ML-r2SCAN predicts that Mn4CoBi2 in I4/mcm, no. 140 has a lowest principal unscreened plasma frequency of 2.5 eV. ML-r2SCAN gives CaPdGe2 in Cmcm, no. 63 a lowest principal unscreened plasma frequency of 3.9 eV. ML-r2SCAN predicts that Ga6AuGe in C2/m, no. 12 has a lowest principal unscreened plasma frequency of 5.9 eV. ML-r2SCAN gives La4ZrSi7Ir3Pt in P-4m2, no. 115 a lowest principal unscreened plasma frequency of 1.7 eV.